To the reader: each result here is what a machine-learned model estimates the named functional would give, not a calculation or measurement. Some random noise has been added.

With exchange and correlation described by ML-predicted HSE06, the neutral-pair binding energy for the Sn-on-La substitution in the first coordination shell of N at a site normally held by O in hexagonal La2O3 is 4.0 eV.
When anti-rutile-type Ti2N(111) covered first with a sheet density of 7.8e14 H atoms per cm² and then with Nb(110) (remark: not checked against measurements) is treated with ML-predicted r2SCAN, the interfacial work of separation (both surfaces relaxed, impurity retained by the one that binds it more strongly) is 2.8 J/m2.
If you need the work of adhesion (energy per area to part the interface into relaxed surfaces, leaving the impurity where the energy is lower) for Bi(0001) on C49-type HfSi2(111) with 2.14 ML of O trapped beneath the film (remark: not checked against measurements), ML-predicted r2SCAN gives about 0.11 J/m².
For W at a site normally held by Ge paired with one C atom in an interstitial position at nearest-neighbour distance in SiGe, ordered as zinc blende (the real alloy is random), the neutral-pair binding energy expected from ML-predicted HSE06 is 2.23 eV.
As for Ca5Ge3 on Si(110) with C on a host lattice site at the interface (remark: an idealized interface), the segregation energy per dopant atom with ML-predicted r2SCAN comes out at -0.8 eV.
Note on the PtTe2/Si(110) interface with a substitutional B atom (remark: an idealized interface): interface segregation energy (lowest-energy interface site minus semiconductor bulk site) with ML-predicted r2SCAN is -0.4 eV.
The ML-predicted r2SCAN result for the dopant segregation energy of a single Pd interstitial at the buried interface of V3Ge-covered SiGe(110) (remark: an idealized interface) is about -1.3 eV.
Turning to the Ta interstitial in the interfacial region of ScB2 (relaxed from COD 1510831)/SiGe(001) (remark: an idealized interface), the ML-predicted r2SCAN segregation energy (energy change on moving the dopant from inside the semiconductor to its most stable interface site) amounts to -1.91 eV.
The ML-predicted HSE06 functional places the capture energy (drop in energy on adding one neutral interstitial to the neutral cluster) for the defect in Ge (Fd-3m) made by adding an extra Ti atom between lattice sites to the vacancy-centred As4V cluster at 1.8 eV.
In this work, the pair dissociation energy (energy needed to split the neutral pair into isolated neutral defects) for SiGe containing one Mn atom in an interstitial position and one Nb atom in place of a host Si atom as nearest neighbours at the ML-predicted HSE06 level is 1.2 eV.
In this work, the relaxed film-substrate work of separation for an overlayer of Al(111) on rutile-type SnO2(110) with 11.6 F atoms per square nanometre at the buried interface (remark: not checked against measurements) at the ML-predicted r2SCAN level is about 1.6 J/m².
